Within ML-r2SCAN meta-GGA, MgAlGeO4(OH) (space group P21/c) is found to have an IR intensity of the most intense mode of 885 km/mol.
Dy5Mo2O12 (space group P1) was studied in ML-r²SCAN+U and HSE06, where its IR intensity of the most intense mode equals 2194 km/mol.
CsSmHfTe4 (space group P212121) was studied in ML-r²SCAN+rVV10 and r²SCAN, where its IR intensity of the most intense mode equals 296 km/mol.
Within ML-r²SCAN+rVV10 and r²SCAN, CaTe2SnS4 (space group I-42m) is found to have an IR intensity of the most intense mode of 1534 km/mol.